Rough figures, taken from calculations and perturbed at random.

Checked the approximate r²SCAN+rVV10 with HSE06 band edges ΔEc (PtTeS relative to Bi2Te2Se) for a vertical PtTeS/Bi2Te2Se heterostructure of monolayers and got 0.44 eV.
At the approximate r²SCAN level, the peak energy of the highest guest-atom jump for tantalum-vacancy-assisted migration of tantalum-site chromium in TaC (No. 225, rock-salt) (remark: The lowest form has the vacancy as far from the guest as the definition allows, so they may repel, and be kept together only by the definition) is 3.2 eV.
For the beryllium-beryllium pair (Be_B–Be_B) in c-BN (remark: a level of Be_B–Be_B(0) may be missing), the pair binding energy (> 0 is attractive) for neutral pair from neutral constituents at the approximate HSE level of theory is 0.67 eV.
With the approximate r²SCAN functional, the work of separation W_sep without relaxation for a crystalline VAlC2/amorphous HfO2 gate stack (remark: a learned potential made the glass) works out to about 2.76 J/m^2.
In approximate r²SCAN, the ΔEc (In0.5Al0.5As relative to In0.5Ga0.5As) associated with the interface of In0.5Al0.5As on In0.5Ga0.5As(001) is about 0.8 eV.
Approximate r²SCAN energy of segregation to the interface from within Si0.5Ge0.5 for Na as an interstitial at the interface of Si0.5Ge0.5 on Si(001) (1.69×10¹⁴ per cm²) (remark: the alloy is an ordered stand-in): -0.07 eV.
If you need the ΔE_seg per defect for the H-doped Rh Σ11(113) GB (interstitial site 1), approximate r²SCAN (VASP, on a learned potential's structure, grain ang: 15, mesh ang: 45, relaxed ang: 9) gives -0.39 eV.
Method: approximate HSE; property: Ec − ε(+1/+4); structure: the yttrium-nitrogen pair (Y_Zr–N_O) in zircon-type ZrSiO4 (remark: N_O–Y_Zr(+4) may not be converged; the host may rearrange around N_O–Y_Zr(+1); the host may rearrange around N_O–Y_Zr(+4)); value: 4.9 eV.
Density functional theory with approximate HSE puts the ε(+1/+2) − Ev for the lanthanum-germanium pair (La_Zr–Ge_Zr) in m-ZrO2 (remark: the host may rearrange around Ge_Zr–La_Zr(+1)) at about -0.14 eV.
Using approximate r²SCAN+rVV10 with HSE06 band edges, we find that the ΔEc (Mo0.25W0.75Te2 relative to WSe2) for Mo0.25W0.75Te2 on WSe2 is about 0.04 eV.
If approximate r²SCAN is used for a silicon-site vacancy in zircon-type HfSiO4 (remark: v_Si can rearrange into a lower defect), the resulting metastable ε(-2/-1) − Ev is about 2.1 eV.
What does approximate HSE06 with spin–orbit coupling give for the ΔEv (Al0.9375Ga0.0625As relative to Si0.125Ge0.875) of the junction between Al0.9375Ga0.0625As and Si0.125Ge0.875 (substrate: GaAs(110))? about -1.3 eV.
